Machine-learning estimates, not calculations

Crystal; Theory; Remark; Work of separation [J/m2]
monoclinic NdSe₂(100) with a SiC(110) (F4̄3m) overlayer; estimated r2SCAN+rVV10; -; 1.3
film of Co(0001) on CaCO₃(101̄4); estimated r2SCAN+rVV10; this method failed a lab check: a work of adhesion's change between two substrates; 0.7
cubic FeNi₃(100) with a hexagonal PdTe(101̄0) overlayer; estimated r2SCAN+rVV10; -; 2.5
cubic Si(100) with a tetragonal YSi₂(101) overlayer; estimated r2SCAN+rVV10; this method failed a lab check: work of separation; 2
film of Pt₃Sn(111) on BeO(112̄0); estimated r2SCAN+rVV10; this method failed a lab check: a work of adhesion's change between two substrates; 0.6
cubic Li₂S(110) with an orthorhombic Ca₃GeO(121) overlayer; estimated r2SCAN+rVV10; -; 0.8
tetragonal Cs₂HgO₂(110) with an orthorhombic SiB₃(110) overlayer; estimated r2SCAN+rVV10; -; 1.7
cubic KTaO₃(110) with a rhombohedral AlF₃(101̄4) overlayer; estimated r2SCAN+rVV10; -; 1.5
cubic InTe(100) with a cubic TiTc(110) overlayer; estimated r2SCAN+rVV10; -; 2.2
tetragonal Gd₂BiO₂(001) with a hexagonal Ti(0001) overlayer; estimated r2SCAN+rVV10; -; 3.2
orthorhombic CoAsS(010) with an orthorhombic Y₃Ge₅(001) overlayer; estimated r2SCAN+rVV10; this method failed a lab check: work of separation; 1.4
cubic Si(100) with a cubic PrHg(111) overlayer; estimated r2SCAN+rVV10; this method failed a lab check: work of separation; 2.6
cubic SrO(100) with a rhombohedral Fe₂O₃(0001) overlayer; estimated r2SCAN+rVV10; -; 1.7
hexagonal La(0001) with a tetragonal MnPd(110) overlayer; estimated r2SCAN+rVV10; -; 2.7
cubic YNi₂(110) with a hexagonal Ti₅Si₃(101̄0) overlayer; estimated r2SCAN+rVV10; -; 4.7
cubic La₂Sn₂O₇(100) with a cubic LuS(100) overlayer; estimated r2SCAN+rVV10; this method failed a lab check: work of separation; 3.6